Predictions of a model fitted to DFT for known or invented materials (not simulated directly):

Pd₂BiSb (space group Pbcm, orthorhombic) by ML-r2SCAN -> ΔHf -0.36 eV/atom